Estimates only: a machine-learned model predicted what each named method would give, and no value below is a calculation or measurement. Some random noise has been added.

If ML-predicted r2SCAN meta-GGA is used for the Sc interstitial located at the Ge(110)/Tl boundary (remark: an idealized interface), the resulting best-site segregation energy is about -1.6 eV.
For an interstitial C atom at the interface of Yb₃Ge₅ (AlB2 type with ordered vacancies) on Ge(111) (remark: an idealized interface), the bulk-to-interface transfer energy (dopant energy at the best interface site minus that in the semiconductor) expected from ML-predicted r2SCAN meta-GGA is -2.3 eV.
According to ML-predicted r2SCAN meta-GGA, the dopant segregation energy for the NbNi₃ (relaxed from COD 1522733)/Si(100) heterointerface hosting a single Sb atom replacing Si (remark: an idealized interface) equals -0.7 eV.
When one Zn atom in place of a host Si atom at the interface between Re₂P and Si(100) (remark: an idealized interface) is treated with ML-predicted r2SCAN meta-GGA, the dopant segregation energy (best interface site relative to the semiconductor interior, negative if the interface is preferred) is -1.97 eV.
For the Ca₅Ge₃/SiGe(100) heterointerface hosting Cl at an interstitial site (remark: an idealized interface), the ML-predicted r2SCAN meta-GGA bulk-to-interface segregation energy is about -5.3 eV.
In the case of Bi occupying one Si site at the interface of Si(100) with an overlayer of a-Al₂Ti₂O₇ (remark: an idealized interface; a learned potential made the glass), the bulk-to-interface transfer energy (dopant energy at the best interface site minus that in the semiconductor) from ML-predicted r2SCAN meta-GGA is -0.7 eV.
According to ML-predicted r2SCAN meta-GGA, the best-site segregation energy for one Cu atom in an interstitial position at the junction of V₃Ge and Si(111) (remark: an idealized interface) equals -1.65 eV.
Note on an interstitial C atom in the interfacial region of RhBi (relaxed from COD 9008914)/Si(100) (remark: an idealized interface): dopant segregation energy (positive if the dopant prefers the semiconductor interior to every interface site) with ML-predicted r2SCAN meta-GGA is -1.8 eV.
ML-predicted r2SCAN meta-GGA predicts the interfacial segregation energy for N occupying one Si site placed at the Na (bcc)-on-SiGe(100) interface (remark: an idealized interface) to be -1.1 eV.
[ML-predicted r2SCAN meta-GGA] The energy of segregation (dopant at the optimal interface site minus dopant in the semiconductor) for the Zr interstitial at the Si(100) face beneath a layer of a-ScTaO₄ (remark: an idealized interface; a learned potential made the glass) is -1.0 eV.
The ML-predicted r2SCAN meta-GGA result for the dopant segregation energy (best interface site relative to the semiconductor interior, negative if the interface is preferred) of Ge occupying one Si site at the junction of YGa₆ and Si(100) (remark: an idealized interface) is 0.14 eV.
Result for Zr₃Si₂ (U3Si2 type) on Ge(110) with the Pt_i defect at the interface (remark: an idealized interface), ML-predicted r2SCAN meta-GGA level, interface segregation energy: -2.93 eV.
According to ML-predicted r2SCAN meta-GGA, the segregation energy (dopant energy at the best interface site minus that inside the semiconductor) for an interstitial Co atom at the boundary between Si(100) and a film of a-Al₀.₆Si₀.₄O₁.₇ (remark: an idealized interface; a learned potential made the glass) equals -0.1 eV.
ML-predicted r2SCAN meta-GGA puts the segregation energy (energy change on moving the dopant from inside the semiconductor to its most stable interface site) for the S_i defect at the buried interface of LaGe (relaxed from COD 7222537)-covered Si(111) (remark: an idealized interface) at -5.22 eV.
ML-predicted r2SCAN meta-GGA predicts the interface segregation energy for an interstitial Ru atom placed at the Gd₃Si₅-on-SiGe(100) interface (remark: an idealized interface) to be -2.48 eV.
Q: What is the ML-predicted r2SCAN meta-GGA segregation energy (best interface site versus semiconductor bulk, negative values favour pile-up) for the Ni_i defect at the SiGe(110) face beneath a layer of Ti₃Rh₅ (remark: an idealized interface)? A: about -1.6 eV.
